- VMnAs2 in Pmc21, (001) surface: ML-RPBE RPBE Ead(COOH) -0.68 eV
- rhombohedral Pt15As2Si4Bi8Te2 in R-3m, rhombohedral, (0001) surface plane: ML-RPBE RPBE-calculated oxygen adsorption energy ΔE_O* 1.63 eV
- Zr3O2C2 in Cmmm, (010) surface: ML-r2SCAN adsorption energy of OH calculated with the r²SCAN functional -0.19 eV
- tetragonal V2CuAl5 in I-4m2, tetragonal, (001) surface plane: ML-r2SCAN adsorption energy of H2O calculated with the r²SCAN functional -0.48 eV